Values estimated by a neural network for real and hypothetical materials (not first-principles results)

[ML-DFT (r2SCAN)] Sr3PGe5 in I4/mcm, no. 140: ħω_p = 2.37 eV